Estimated by a model fitted to DFT

1. Zr(0001) on Al-ended V2AlC(0001) (211 MAX structure): surrogate r2SCAN+rVV10 (remark: this method has passed no lab check, and failed one on pairs that react) work of separation 3.5 J/m²
2. Pmmn ruthenium diboride (001)/Pm-3m YPt3(100) interface: surrogate r2SCAN+rVV10 work of separation 4.6 J/m²
3. P21/m Ta2Se3(10-1)/Fm-3m praseodymium dihydride (110) interface: surrogate r2SCAN+rVV10 work of separation 1.2 J/m²
4. Cmcm tantalum monoboride (010)/Pm-3m LuPd(110) interface: surrogate r2SCAN+rVV10 work of separation 3.7 J/m²
5. P-3m1 Zr5Te6(10-11)/Pm-3m YPd3(110) interface: surrogate r2SCAN+rVV10 work of separation 2.1 J/m²
6. Fm-3m ThN(111) on Fm-3m Al(100): surrogate r2SCAN+rVV10 work of separation 2.7 J/m²
7. Pnma tin selenide (100)/Fm-3m argon(110) interface: surrogate r2SCAN+rVV10 work of separation 0.1 J/m²
8. P213 PdGa(100)/I4/mcm pentatungsten trisilicide (100) interface: surrogate r2SCAN+rVV10 work of separation 2.8 J/m²
9. P4/mmm MnPd(101)/Pnma gadolinium scandate (100) interface: surrogate r2SCAN+rVV10 (remark: this method failed a lab check: work of separation) work of separation 2 J/m²
10. Fd-3m C(100) on C2/m Y2Si2O7(110): surrogate r2SCAN+rVV10 work of separation 1.1 J/m²
11. Fm-3m TiC(100) on P63/mmc Sr(0001): surrogate r2SCAN+rVV10 work of separation 1.6 J/m²
12. R-3m antimony(0001)/P-3m1 erbium oxyselenide (01-11) interface: surrogate r2SCAN+rVV10 (remark: this method failed a lab check: work of separation) work of separation 0.3 J/m²